Estimates from a network trained on simulations for known or invented materials (not first-principles results).

[ML-r2SCAN+rVV10 with HSE06 band edges] zirconium silicon sulfide (001)/lanthanum scandate (100) interface (remark: this method failed a lab check): ΦBn = 2.79 eV
[ML-DFT-r2SCAN] alumina covered by La3Ag (remark: a learned potential made the glass; this method failed a lab check): WF_eff = 3.41 eV
[an ML model of a learned potential] melt-quenched amorphous Ge0.82Ti0.18O2: density = 3.27 g/cm³
[ML-DFT-r2SCAN] ZrPd3 [Pmmn], (001) surface: WF = 4.56 eV
[ML-DFT-r2SCAN] YRh4O [C2/c], (40-1) surface: WF = 4.24 eV
[ML-DFT-r2SCAN] silica covered by hafnium monosilicide (remark: a learned potential made the glass): ideal work of separation with unrelaxed surfaces = 1.39 J/m2
[ML-r2SCAN+rVV10] triclinic SrMo2O5(SO3)2 [No. 2] (remark: without LO-TO splitting): ω_max(Γ) = 1188 1/cm
[ML-DFT-r2SCAN] cubic AlTi4Se4S4 [No. 216] (remark: without LO-TO splitting): ω_max(Γ) = 420 1/cm
[ML-HSE06 with spin–orbit coupling] In0.9375Ga0.0625As0.9375Sb0.0625–Ga0.5625Al0.4375Sb heterointerface on a (001) InAs substrate (remark: this method failed a lab check): VBM of In0.9375Ga0.0625As0.9375Sb0.0625 relative to Al0.4375Ga0.5625Sb = -0.36 eV
[ML-HSE06 with spin–orbit coupling] Al0.4375In0.5625As–In0.5Ga0.5As0.5625Sb0.4375 heterointerface on a (001) GaSb substrate (remark: this method failed a lab check): CBM of In0.5Ga0.5As0.5625Sb0.4375 relative to In0.5625Al0.4375As = -0.20 eV
[ML-r2SCAN+rVV10] (112) tetragonal TiSe2 surface [No. 122]: specific surface energy = 0.48 J/m2
[an ML model of a dielectric-dependent hybrid with spin–orbit coupling] AgNb0.75Ta0.25O3–Pb0.5Sr0.5ZrO3 heterointerface on a (001) CaZr0.75Ti0.25O3 substrate (remark: this method failed a lab check): CBM of Sr0.5Pb0.5ZrO3 relative to AgTa0.25Nb0.75O3 = 1.95 eV
[ML-DFT-r2SCAN] orthorhombic La3Ti3Ge6Pt8 [No. 63]: Drude plasma energy ħΩ_p = 2.12 eV
[ML-DFT-r2SCAN] Sr3Mg7Al6GeN14 [P-1], (10-2) surface, from the bulk band edges: ionization energy = 3.69 eV
[ML-DFT-r2SCAN] (120) orthorhombic Mg2GeO4 surface [No. 74]: ionization energy = 5.89 eV
[ML-DFT-r2SCAN] trigonal Ba6Gd2Te3O18 [No. 147], at 300 K: lattice thermal conductivity κ_pure of isotopically pure material = 1.33 W/m-K
[ML-r2SCAN+rVV10] Y2CuAlSe4 [Cmcm]: G-modulus = 28.0 GPa
[ML-DFT-HSE06] orthorhombic GaAl3N4 [No. 31], silicon substitutional on gallium (remark: further charges may be stable): transition level ε(1+/0) measured from the VBM = 4.96 eV
[ML-DFT-HSE06] orthorhombic Mn2ZrSi [No. 63]: estimated E_gap = 0.00 eV
[ML-DFT-r2SCAN] YGe2B13RhC2 [Pmma]: mean linear CTE at 300 K = 5.0 ppm/K
[ML-r2SCAN+rVV10] orthorhombic LiInSeS [No. 24]: r2SCAN-BTE orientationally averaged lattice thermal conductivity at 300 K in the isotopically pure limit = 6.5 W/m-K
[ML-r2SCAN+rVV10] iridium (100)/manganese dioxide (100) interface (remark: this method failed a lab check): work per unit area to separate the interface into two free surfaces = 2.77 J/m2
[ML-DFT-r2SCAN] (10-10) hexagonal ScMo3N6 surface [No. 182]: specific surface energy = 1.18 J/m2
[ML-r2SCAN+rVV10] amorphous Bi27Ge38Te35 (remark: a learned potential made the glass): elastic modulus (E) = 31.5 GPa
[ML-DFT-r2SCAN] (011) orthorhombic Sr2SiO4 surface [No. 55]: specific surface energy = 0.54 J/m2
[ML-r2SCAN with HSE06 band edges] monoclinic KS2O3 [No. 9], tellurium substitutional on oxygen (remark: further charges may be stable): transition level ε(0/1−) measured from the VBM = 3.45 eV
[ML-r2SCAN+rVV10] F-43m GaAs(110) on P4/nmm LiOH(001) (remark: this method failed a lab check): work per unit area to separate the interface into two free surfaces = 0.17 J/m2
[ML-r2SCAN+rVV10] nickel monoaluminide (110)/La-ended lanthanum oxyorthosilicate (010) (remark: this method failed a lab check): reversible work per unit area to separate the interface into two free surfaces = 1.00 J/m2
[ML-DFT-r2SCAN] FrLi3Cu2GeS5 [C2/m]: bulk modulus B = 37.1 GPa
[an ML model of a dielectric-dependent hybrid with spin–orbit coupling] BaTi0.25Hf0.75O3–Pb0.5Sr0.5HfO3 heterointerface on a (001) SrTiO3 substrate (remark: this method failed a lab check): CBM of Sr0.5Pb0.5HfO3 relative to BaHf0.75Ti0.25O3 = 0.46 eV
[ML-DFT-r2SCAN] (110) orthorhombic LaCu2Au10 surface [No. 69]: WF = 4.67 eV
[ML-DFT-r2SCAN] La3Sn7 on Ga2AsSb(001): γ_int = -0.06 J/m2